| Formula | Method | Remark | Result |
|---|---|---|---|
| BaSe(100)/Li2AgSb(110) | ML-r2SCAN+rVV10 with HSE06 band edges | - | valence band offset ΔE_v (positive if lower in Li2AgSb) -2.70 eV |
| Pm-3m KMgF3(100) on C2/c GdNbO4(010), fit 2 | ML-r2SCAN+rVV10 with HSE06 band edges | 4f levels left out | valence band offset ΔE_v (positive if lower in GdNbO4) -1.38 eV |